Os(0001) on TiN(110) (rock salt structure)
functional: ML-r2SCAN+rVV10
interfacial spacing d: 2.10 Å

BaCa9Si12Ge2Rh14 in P3, no. 143
functional: ML-r²SCAN
imaginary part of the dielectric constant due to interband transitions at 5 eV: 6.26